Surrogate-model predictions

ML-DFT-HSE06 run on orthorhombic HfO2 (Pca2_1, No. 29), pair made of Hf-site As and Na in an interstitial position finished: E_bind for As_Hf^+ + Na_i^+ ⇌ (As_Hf-Na_i)^2+ (positive means attraction) = 0.31 eV